According to ML-r²SCAN, a dilute Al solute in Re [P63/mmc] has a heat of solution ΔH_sol from the pure element of -0.2 eV.
According to ML-r²SCAN, amorphous Fe57Ta22Sb12W9 (remark: a learned potential made the glass; the modulus is about 15% above a fully relaxed glass's) has a Young's modulus of 131 GPa.
According to ML-r²SCAN with HSE06's shift, non-crystalline Hf18.9Al13.9W3.9La1.9O38.1N23.3 (remark: a learned potential made the glass; this method failed a lab check) has a predicted band gap energy by the Tauc method of 3.5 eV.
According to ML-r²SCAN+rVV10, non-crystalline silicon-tellurium (82 at.% Si and 18 at.% Te) (remark: a learned potential made the glass) has a density of 3.5 g/cc.
According to ML-r²SCAN+rVV10, K4Ca5Ce2Zr2Te11 [P2/m] has an enthalpy of formation of -1.5 eV/atom.
According to ML-r²SCAN with hybrid band edges, the amorphous Ti0.9Al0.1O1.95/GaN interface (remark: a learned potential made the glass; this method failed a lab check) has a conduction band offset (insulator minus the semiconductor) of 0.7 eV.
At the ML-r²SCAN with HSE06 band edges level, the point defect Sb_Sc in Sc2Si2O7 [Fd-3m] (remark: further charges may be stable) shows an E(+/0) - E_VBM of 2.8 eV.
At the ML-r²SCAN level, amorphous SiO2/HfO2 with an oxide layer of 75% B and 25% Be (remark: a learned potential made the glass; this method failed a lab check; the HfO2 is largely crystalline) shows a threshold voltage shift of -0.05 V.
At the ML-r²SCAN level, the (100) surface of Mg5Hg2Ge [I4/mcm] shows a work function of 3.8 eV.
According to ML-HSE, a (112) slab of Na2UO2(BO3) [Cmcm] (from the bulk band edges) has an IP of 5.2 eV.
At the ML-r²SCAN level, Y12Ni3Pt2Se10 [Cmcm] shows a shear modulus of elasticity of 41 GPa.
According to ML-r²SCAN+rVV10, amorphous Si86B10Ca4 oxynitride with 78% N (remark: a learned potential made the glass) has a Young's modulus of 203 GPa.